Surrogate-model predictions

compound, method, remark, work of separation [J/m²]
Fd-3m LaMg2(110) on top of R-3m RbSmO2(0001), ML-r2SCAN+rVV10, this method failed a lab check: work of separation, 0.26
P63/mcm Hf5Al3N(10-11) on P4mm BaTiO3(210), ML-r2SCAN+rVV10, this method failed a lab check: work of separation, 2.58
P63/mmc SrAgP(10-10) on Fm-3m LaN(100), ML-r2SCAN+rVV10, -, 0.88
R3m NiS(11-20) on top of I41/amd TiO2(112), ML-r2SCAN+rVV10, this method failed a lab check: work of separation, 0.33
P4/mmm MnIr(112) on top of Immm Na2PtO2(011), ML-r2SCAN+rVV10, this method failed a lab check: work of separation, 1.4
I4/mmm In(001) on top of I4/m Nb4N5(001), ML-r2SCAN+rVV10, -, 1.05
F-43m GaSb(111)B on top of P63mc CdSe(0001)A, ML-r2SCAN+rVV10, -, 1.39
P63/mmc Ti3Al(0001) on top of Pm-3m ScAl3(100), ML-r2SCAN+rVV10, -, 3.5
P63/mmc Ru(0001) on P6322 Ni3N(11-21), ML-r2SCAN+rVV10, -, 4.57
I-42m V3S(101) on Fm-3m PaN(111), ML-r2SCAN+rVV10, -, 3.46
Fd-3m ZrW2(100) on top of P21/c ZnAs2(100), ML-r2SCAN+rVV10, this method failed a lab check: work of separation, 2.89
I4/mmm SrGa4(112) on top of C2/m Ga4GeO8(001), ML-r2SCAN+rVV10, this method failed a lab check: work of separation, 1.31
Pmn21 Cu2HgSiSe4(010) on top of R-3m RbTmS2(0001), ML-r2SCAN+rVV10, -, 0.29
I4/mmm TiH2(112) on R-3m PtCoO2(01-12), ML-r2SCAN+rVV10, -, 2.5
I41/a SrWO4(001) on top of P-3m1 BaMg2As2(0001), ML-r2SCAN+rVV10, -, 0.7
P-62m Pt2Ge(10-10) on top of I4/mmm In(110), ML-r2SCAN+rVV10, -, 2.35
Fm-3m Pt(111) on top of Pm-3m TiIr3(111), ML-r2SCAN+rVV10, -, 5.18
P6/mmm ScB2(10-11) on top of Pna21 ZnSiN2(100), ML-r2SCAN+rVV10, this method failed a lab check: work of separation, 2.33
F-43m InP(110) on R-3m RbNdSe2(0001), ML-r2SCAN+rVV10, -, 0.23
Fm-3m NiO(100) on top of Fd-3m C(100), ML-r2SCAN+rVV10, -, 1.76
P63/mmc Nb2AlC(0001) on Fd-3m HfMo2(100), ML-r2SCAN+rVV10, -, 4.66
Fd-3m La2Sn2O7(100) on P63mc GaN(11-20), ML-r2SCAN+rVV10, -, 1.62
P21/m MoTe2(001) on Pm-3m PrMg(111), ML-r2SCAN+rVV10, -, 1.52
P63/mmc Ti3SiC2(0001) on top of Fm-3m DyH2(111), ML-r2SCAN+rVV10, -, 2.67